{"formula": "Sr2CuF6", "sg": "Cmce", "case": "(110) surface, from the bulk band edges", "xc": "ML-r2SCAN", "VBM depth below vacuum [eV]": 6.2}
{"formula": "FeCa2(BO3)2", "sg": "C2/m, #12", "xc": "ML-HSE06", "ε∞": 3.2}
{"formula": "ordered Cd0.8Zn0.2Se", "sg": "I-4, #82", "xc": "ML-r2SCAN+rVV10", "average lattice thermal conductivity κL at room temperature without isotope scattering (Boltzmann transport equation, r2SCAN) [W/m-K]": 5}
{"formula": "CdIn3AsTe4", "sg": "I4_1md, #109", "xc": "ML-r2SCAN+rVV10", "bulk modulus B0 [GPa]": 28}
{"formula": "tin phosphorus oxynitride glass (P/(Sn+P) = 0.48, N/(N+O) = 0.41)", "xc": "ML-r2SCAN", "remark": "a learned potential made the glass", "low-frequency dielectric constant": 16}
{"formula": "monolayer GaS on Cr(110)", "xc": "ML-r2SCAN+rVV10", "Wad (unrelaxed) [J m⁻²]": 1.5}
{"formula": "Sc12Al5Fe15O48", "sg": "Ia-3d, #230", "xc": "ML-evGW0", "estimated bandgap energy [eV]": 3.3}
{"formula": "NaSb3O4Br2", "sg": "Amm2, #38", "case": "at 300 K", "xc": "ML-r2SCAN", "isotope-pure lattice thermal conductivity (LTC) [W/m-K]": 2.1}
{"formula": "Ta2C(01-11) deposited on BaGeO3(001)", "xc": "ML-r2SCAN+rVV10 with HSE06 band edges", "remark": "this method failed a lab check", "electron Schottky barrier [eV]": 0.3}
{"formula": "Dy3LuO6", "sg": "Ia-3", "xc": "ML-r2SCAN", "remark": "4f levels left out", "estimated bandgap energy [eV]": 4.2}
{"formula": "ZnCN2", "sg": "I-4m2", "xc": "ML-HSE06", "estimated bandgap energy [eV]": 4.3}
{"formula": "amorphous SiO2/HfO2 with an oxide layer of 75% Ta and 25% Y", "xc": "ML-r2SCAN", "remark": "a learned potential made the glass; this method failed a lab check; the HfO2 is largely crystalline", "shift in threshold voltage [V]": -0.17}
{"formula": "Rh3Te4", "sg": "R-3m, #166", "xc": "ML-r2SCAN+D4", "ΔEf [eV/atom]": -0.4}
{"formula": "AuIn2 on 4H-SiC(000-1)", "xc": "ML-r2SCAN with HSE06 band edges", "remark": "this method failed a lab check", "electron Schottky barrier [eV]": 2.3}
{"formula": "Co3O4(100) deposited on LiTl(110)", "xc": "ML-r2SCAN+rVV10", "remark": "this method failed a lab check", "work of separation [J m⁻²]": 2.7}
{"formula": "CSe2 (100)", "sg": "Cmce, #64", "xc": "ML-r2SCAN+rVV10", "surface formation energy [J m⁻²]": 0.1}